Read every value below as a machine-learned estimate of what the stated method would give, not as a calculation or measurement. Some random noise has been added.

For substitutional Ni on the Si site in the first coordination shell of the Pt-on-Si substitution in Si (Fd-3m), the pair binding energy (neutral charge states, negative if unbound) at the surrogate HSE06 level of theory is about 0.3 eV.
In surrogate HSE06, the defect-pair binding energy (all species neutral, positive for attraction) associated with a defect pair in Si (Fd-3m) with a substitutional Ga atom next to interstitial Nb is 1.6 eV.
Estimated total cluster binding energy for a vacancy decorated with two Sb and one C on adjacent substitutional sites in Si (Fd-3m) (remark: all defects neutral) (surrogate HSE06): about 3.9 eV.
We report the surrogate HSE06 binding energy (separated minus paired, all defects neutral) for interstitial O adjacent to F at a site normally held by Ge in SiGe, ordered as zinc blende (the real alloy is random) as about 2.9 eV.
We report the surrogate HSE06 neutral-pair binding energy for SiGe, ordered as zinc blende (the real alloy is random) with one Ag atom in an interstitial position sitting right next to an interstitial H atom as about 1.0 eV.
Density functional theory with surrogate HSE06 puts the incremental binding energy (separate cluster and interstitial minus the combined complex, all neutral) for interstitial Pd held at a dopant-vacancy complex of composition CV in silicon at about 4.31 eV.
Surrogate HSE06 incremental interstitial binding energy for the defect in Ge made by adding Mn at an interstitial site to a vacancy with two N on neighbouring lattice sites (remark: all defects neutral): 2.8 eV.
